Estimates, from a fitted model

Table. ML-estimated atomic volume [Å³].
PrGe6Re4Ru9: 14.99
LaGaSn: 26.2
EuNiGe2: 18.80
BaAl2S4: 25.1
RuC8I4O2: 23.9
V2Co5Ti5Zr3O24: 10.84
LiCuPO4: 10.32
TlAg1.73V0.27O2 (I4/mmm): 17.20
ZnH8C2S2Cl2N4: 13.15
Gd2PdO5: 13.20
Mn5As2Mg3O16: 11.33
SrSbS3: 25.5
Ti5GaH6NCl2: 10.84
HoGe6Mo6: 16.03
Ba2Pb0.36Sr0.54Cu2.14O8Tl1.96: 14.94
NaCu4(DyO3)3: 12.13